Within ML-r²SCAN, a (041) slab of In2O2(CO3) (Pbam, #55) is found to have a VBM depth below vacuum of 6.89 eV. FeRh2O4 (iron rhodium oxide) (Fd-3m, #227) was studied in ML-HSE06, where its predicted electronic band gap equals 2.34 eV. Within ML-r2SCAN with HSE06's shift, a-Si0.5Al0.25Y0.17Hf0.08O1.79 (remark: a learned potential made the glass; this method failed a lab check) is found to have a predicted Tauc-plot optical bandgap of 6.35 eV. Within ML-r2SCAN+rVV10, a dilute Mg solute in Bi (R-3m) is found to have a heat of solution ΔH_sol from the pure element of 0.38 eV. Within ML-r2SCAN+rVV10, In2Sb2Br3 (P3m1, #156) is found to have a predicted electronic band gap of 0.35 eV. Os(0001) deposited on wurtzite-structured GaN(10−10) was studied in ML-r2SCAN+rVV10 with HSE06 band edges, where its n-type Schottky barrier height equals 1.50 eV. the interface of InxGa1−xAs (x = 0.875) with In0.4375Al0.1875Ga0.375As on InP(001) was studied in ML-HSE06 with spin–orbit coupling (remark: this method failed a lab check), where its valence band discontinuity ΔEv (positive if higher in In0.875Ga0.125As) equals 0.19 eV. Se migration by the vacancy mechanism in CdSe (F-43m) (charge: -2, path: the easiest) was studied in ML-r2SCAN+rVV10 on a learned potential's paths, where its diffusion barrier equals 1.14 eV. Within ML-r2SCAN with HSE06 band edges, interstitial Li in InPO4 (Cmcm) (in the growth that favours it most) (remark: further charges may be stable) is found to have a defect formation energy at mid-gap of -0.45 eV. amorphous Y51Co49 oxide was studied in an ML model of a learned potential, where its mass density (ρ) equals 4.69 g/cm^3. intermetallic LaScCoNi5(13-1) surface (Pm, #6) was studied in an ML model of the study of adsorption in HSE06 (starting from r2SCAN's structures), where its HSE06 ΔE_ads(H) equals -0.97 eV. amorphous Fe0.57W0.26Ti0.17 alloy was studied in ML-r²SCAN (remark: a learned potential made the glass), where its formation energy equals 0.21 eV/atom. Within ML-r2SCAN with HSE06 band edges, a V_F center in KAu2F7 (potassium gold fluoride) (C2/c, #15) (in the growth that favours it most) (remark: further charges may be stable) is found to have a defect formation energy at mid-gap of 0.98 eV. a Pt3Cu/a-Al2O3 gate stack was studied in ML-r²SCAN (remark: a learned potential made the glass), where its rigid work of separation equals 1.35 J/m². Within ML-r²SCAN, SrCo(SO4)2(21-31) surface (R-3, #148) (from the bulk band edges) is found to have a VBM depth below vacuum of 7.15 eV. Ba3Fe2O8 (R-3m) was studied in ML-r2SCAN+U, where its hole effective mass mp* equals 4.1 m0. Migration of the Sr vacancy in distrontium cuprate (Immm, #71) (ion charge: 2, path: the easiest) was studied in ML-r2SCAN on a learned potential's paths, where its diffusion barrier equals 1.46 eV. Within ML-r2SCAN+rVV10, Pd(001) deposited on anti-rutile-structured Ti2N(101) (remark: this method failed a lab check) is found to have a separation work of 4.18 J/m². Within ML-r²SCAN, Bi6Ir2Pt (Pnnm) is found to have a ħω_p of 3.14 eV. Within ML-r²SCAN, intermetallic Zr4Cu3(11-1) surface (C2, #5) is found to have a surface energy γ of 1.79 J/m². A single aluminum impurity atom in iridium (Fm-3m, #225) was studied in ML-r²SCAN, where its heat of solution ΔH_sol from the pure element equals -1.69 eV. Within ML-r2SCAN with HSE06 band edges, the AlAs(110)/VRh3 interface (remark: this method failed a lab check) is found to have an n-type Schottky barrier height of 0.87 eV. Within ML-r²SCAN, amorphous yttrium silicon tantalum oxynitride (Y0.5Si0.28Ta0.22O1.175N0.457) (remark: a learned potential made the glass) is found to have a predicted gap with tail states of 3.11 eV. Ag3AsS3 (R3c) was studied in ML-r2SCAN+rVV10, where its modulus of rigidity equals 10.5 GPa.